Surrogate-model predictions

With ML-predicted r²SCAN+rVV10, we obtain for P63/mmc Ti2GaN (10-10) on an I4/mcm W2B (101) substrate a work of separation of 2.83 J/m².